Estimated by a model fitted to DFT

| Formula | Symmetry | System | Method | Remark | Result |
|---|---|---|---|---|---|
| m-ZrO2 | - | Ca substitutional on Zr adjacent to an In substitutional on Zr | ML-estimated HSE06 hybrid DFT | - | binding energy (positive if they attract) (Ca_Zr(-2) + In_Zr(-1) → Ca_Zr–In_Zr(-3)) -0.27 eV |
| 4H-SiC | P63mc | Mg on Si's site next to interstitial N | surrogate HSE06 hybrid DFT | shallow levels aren't counted | transition level above valence band (-1/-2) 2.43 eV |
| theta-Al2O3 | - | Zn substitutional on Al adjacent to a Li interstitial | ML-estimated HSE06 hybrid DFT | - | binding energy (positive if they attract) (Fermi level at the valence band's top) -0.18 eV |
| hexagonal GaN | - | N-on-Ga antisite adjacent to an Y substitutional on Ga | ML-estimated HSE06 hybrid DFT | shallow levels aren't counted | transition level above valence band (+2/+1) 0.78 eV |